Estimated by a model fitted to DFT

* 3C-SiC (space group F-43m), Al on C's site next to N on C's site: ML-predicted HSE06 (remark: shallow levels aren't counted) E_C − ε(+1/0) 1.3 eV
* rutile SnO2, Mg in place of one Sn atom next to Y at a Sn site: ML-HSE06 Fermi-level-dependent binding energy at the conduction band's bottom -0.73 eV
* alpha-quartz SiO2, nearest-neighbor pair of Te replacing an O atom and a Hf_Si substitution: ML-HSE06 binding energy when E_F lies at the valence band's top 2.74 eV
* 2H-MoS2 (space group P63/mmc), Mg on Mo's site next to Ti on Mo's site: ML-estimated HSE06 (remark: shallow levels aren't counted) 0/-1 charge-state transition energy above the VBM 0.03 eV
* bixbyite Y2O3, B on Y's site next to N on O's site: estimated HSE06 binding energy (positive if they attract) (between neutral defects) 0.85 eV
* β-Ga2O3, F_O-W_Ga complex: surrogate HSE06 binding energy of the pair in charge state +1 0.08 eV
* cubic InP (space group F-43m), interstitial Fe next to interstitial Ni: surrogate HSE06 association energy for Fe_i(+1) + Ni_i(0) → Fe_i–Ni_i(+1) 0.28 eV
* zinc-blende GaP, interstitial N atom in the -2 charge state: ML-predicted HSE06 migration energy 1.46 eV
* GaAs, vacancy-assisted Cl on As sites (with V_As) in charge state -1, zinc-blende: ML-estimated r2SCAN activation energy for migration 2.77 eV
* α-Al2O3, extra, interstitial Fe atom beside an Ag atom occupying an Al site: ML-predicted HSE06 binding energy for E_F pinned at the valence band's top 0.23 eV
* MgO (space group Fm-3m), migration of interstitial argon, rock-salt, charge -2: ML-r2SCAN migration barrier 1.45 eV
* bixbyite In2O3 (space group Ia-3), C on O's site next to interstitial vanadium (V, which isn't a vacancy): estimated HSE06 hybrid DFT (remark: shallow levels aren't counted) transition level (5+/3+) above Ev 1.41 eV
* Y3Al5O12, As_O with a neighbouring V_O in the -1 charge state, garnet: ML-HSE06 diffusion barrier 3.82 eV
* cubic BN, Y on B's site next to interstitial B: ML-estimated HSE06 (remark: shallow levels aren't counted) transition level above valence band (+2/+1) 0.21 eV
* diamond, 1NN complex of the Cr-on-C substitution with N at a site normally held by C: ML-predicted HSE06 equilibrium binding energy at the conduction band's bottom 2.73 eV
* GaN (space group P63mc), vacancy-mediated Cl diffusion, wurtzite, on N's site, paired with a vacancy of N, charge +3: ML-r2SCAN energy barrier for diffusion (excluding formation) 3.9 eV